Surrogate-model predictions

According to ML-estimated HSE06, a titanium vacancy complexed with iron at an interstitial site in anatase titania in I41/amd, No. 141 has a pair binding energy for V(Ti)′′′′ + Fe(i)^• -> (V(Ti)–Fe(i))′′′ (isolated defects minus complex) of 1.22 eV.